| crystal | symmetry | method | result |
|---|---|---|---|
| NdY2Si3Sb3O18 | P312 | ML-r²SCAN | largest shear d 4.8 pC/N |
| SbP2O6F | P21 | ML-r²SCAN+rVV10 | volume 14.0 Å³ per atom |